Estimates, from a fitted model

ML-estimated enthalpy of formation ΔH_f [eV/atom]:
MgOs₂: 0.02
KBi(CO₃)₂ (No. 15): -1.60
Ge₄Sc₂Se₄Te₉: -0.53
K₂NiI₄Cl₄: -1.04
Eu₅Zn₃: -0.26
Ga₃Yb: -0.47
MgH2Br2O: -1.49
Co12.03Mo0.97: 0.01
Re₂Os (No. 194): -0.12
MgBi: -0.27
Rb₃AuS₂: -1.08
Zn₂GeS₄ (No. 65): -0.78
Ga₄S₅: -0.99
Cd₂C: 0.58
KCaF₃: -3.74
RbB: 0.12
ZrRu₂Ge: -0.70
ClO₃: -0.12
ErZr: -0.08
LiCr2As2IO12: -1.57
Nb₇Fe: -0.02
CsAsO₃ (No. 14): -1.79
CrCu₃: 0.09
LaV₄: 0.09